In place of calculations or measurements, all entries below give a machine-learned model's estimate of what the named method would yield. Some random noise has been added.

The short answer is that the surrogate r2SCAN+rVV10 work of separation (relaxed separated slabs minus the joined interface, per unit area, with the impurity on its preferred side) for Ni(111) on Ga2O3(0001) (corundum structure) with 14.0 atoms of O per square nanometre where the two meet (remark: this method failed a lab check: a work of adhesion's change between two substrates) is 0.95 J/m2.
System: the Sn(100)/TiSi2(001) (C49 structure) interface after the addition of Cl at a coverage of 1.30 ML (remark: this method has passed no lab check, and failed one on pairs that react); functional: surrogate r2SCAN+rVV10; relaxed work of adhesion: 1.2 J/m².
Applied to an overlayer of Ni(111) on N-ended ε-Fe2N-type Ta2N(-12-11) with 1.4e15 O atoms per square centimetre at the buried interface (remark: this method has passed no lab check, and failed one on pairs that react), surrogate r2SCAN+rVV10 gives the impurity-modified work of separation as 0.9 J/m².
Checked the surrogate r2SCAN relaxed work of adhesion for an interface holding 1.3e15 S atoms per square centimetre between TiN(001) and rhenium diboride-type ReB2(11-20) (remark: not checked against measurements) and got about 0.2 J/m².
Using surrogate r2SCAN+rVV10, we find that the relaxed work of separation (cost per unit area of detaching the film, with the impurity on the more favourable face) for Ca(001) bonded to WC-ended ζ-Fe2N-type W2C(110) with S at an areal density of 3.3 nm^-2 in between (remark: this method has passed no lab check, and failed one on pairs that react) is 2.61 J/m2.
Turning to Ni2B(101) (CuAl2 structure) coated with TiN(001), with a sheet density of 5.0e14 N atoms per cm² at the boundary (remark: this method has passed no lab check, and failed one on pairs that react), the surrogate r2SCAN+rVV10 interfacial work of separation (both surfaces relaxed, impurity retained by the one that binds it more strongly) amounts to 1.3 J/m².
